These calculated values have been blurred a little, so none is exact.

Estimated electron Schottky barrier shift Δφ_Bn for P substituting for Si in atomic plane 4 of the interface between amorphous Ni₀.₅₀(Si,Ge)0.50 and Si₀.₅Ge₀.₅ (site 1, 4 Si nearest neighbours, sample 3) (approximate r2SCAN (Ansatz, unrelaxed, k points: 4)): about -0.6 eV.
When C in place of Ge or Si at the interface of Si0.75Ge0.25 on Si(001) (1.69×10¹⁴ per cm²) (remark: the alloy is an ordered stand-in) is treated with approximate hybrid DFT (HSE06), the shift in band alignment of Si₀.₇₅Ge₀.₂₅ with respect to silicon is about 0.00 eV.
The n-type barrier height obtained with approximate r2SCAN with HSE06 band edges for the ZnO(0001̄)/NbN interface (remark: this method failed its lab check) is 0.4 eV.
Applied to Si migration by the interstitial mechanism in GaAs (F-43m, zinc-blende, charge 0), approximate DFT (r2SCAN) gives the E_mig for 3D diffusion as 0.86 eV.
Property: E_mig for 3D diffusion; system: diffusion of Rh-site Al via Rh vacancies in elemental rhodium (Rh); approximate DFT (r2SCAN) value: about 1.68 eV.
The E_c(top layer) - E_c(bottom layer) obtained with approximate r2SCAN+rVV10 with HSE06 band edges for monolayer WSi₂N₄ stacked on monolayer In2Se3-oct is about 1.93 eV.
The predicted ε(−3/−4) − E_v for a vacancy on the Sn sublattice in rutile tin(IV) oxide (remark: v_Sn(-4) may not be converged; v_Sn can rearrange into a lower defect), using approximate PBE0, is 3.0 eV.
For N in place of As or P at the interface of In0.5Ga0.5P on GaAs(001) (0.78×10¹⁴ per cm²), the shift of the VBO and CBO (In₀.₅Ga₀.₅P − GaAs) at the approximate DFT (r2SCAN) level of theory is about 0.0 eV.
The approximate PBE0 result for the pair binding energy (> 0 is attractive) for Si_Hf (q = -2) + Ti_Hf (q = -2) → (Si_Hf-Ti_Hf) (q = -4) of a defect pair of a Si-for-Hf substitution and a Ti-for-Hf substitution in hafnium(IV) oxide (HfO₂) (Pca2₁) (remark: Si_Hf–Ti_Hf(-4) may not be converged) is -0.49 eV.
